Surrogate-model predictions for known or invented materials (not simulated directly)

CsBiTeS (F-43m), neutral V_Te, at the Te-rich extreme / ML-r2SCAN+rVV10 / ΔE_f: 2.07 eV
Er₄CuN₃ (Cmmm), neutral V_Cu, at the Cu-rich extreme / ML-DFT-r2SCAN / ΔE_f: 0.50 eV
Pt₂BiTe (P-6m2), neutral V_Bi, at the Bi-rich extreme / ML-DFT-r2SCAN / ΔE_f: 1.64 eV
Ti(CN₂)₂ (Pn-3m), neutral V_N, at the N-rich extreme / ML-DFT-r2SCAN / ΔE_f: 2.03 eV
MnNi5 (Cmmm), neutral Mn vacancy, Mn-rich / ML-DFT-r2SCAN / ΔE_f: 2.61 eV
Zr₃Se (P4₂/n), neutral V_Zr, at the Zr-rich extreme / ML-DFT-r2SCAN / ΔE_f: 1.88 eV
Sr₃Au₄Sn₄ (Immm), neutral V_Sr, at the Sr-rich extreme / ML-DFT-r2SCAN / ΔE_f: 3.21 eV
SrUO₄ (Pbcn), neutral V_O, at the O-rich extreme / ML-DFT-r2SCAN / ΔE_f: 4.28 eV
Ni₁₆Ge₁₅Te (Amm2), neutral V_Ge, at the Ge-rich extreme / ML-r2SCAN+rVV10 / ΔE_f: 1.07 eV
Cs3BiSe3 (P213), neutral Se vacancy, Se-rich / ML-r2SCAN+rVV10 / ΔE_f: 2.30 eV
Sc₃CrW₃Si₂ (P-62m), neutral V_Sc, at the Sc-rich extreme / ML-DFT-r2SCAN / ΔE_f: 3.52 eV
Ca₃Ag₄Zn₄ (Immm), neutral V_Ca, at the Ca-rich extreme / ML-DFT-r2SCAN / ΔE_f: 2.31 eV
Y₃GaO₆ (Ia-3), neutral V_O, at the O-rich extreme / ML-DFT-r2SCAN / ΔE_f: 5.24 eV
NaHg2InS4 (Cm), neutral Na vacancy, Na-rich / ML-r2SCAN+rVV10 / ΔE_f: 3.16 eV
Ba₃Hf₂O₇ (I4/mmm), neutral V_O, at the O-rich extreme / ML-DFT-r2SCAN / ΔE_f: 6.84 eV
NiRh2Se4 (Fd-3m), neutral Se vacancy, Se-rich / ML-DFT-r2SCAN / ΔE_f: 2.58 eV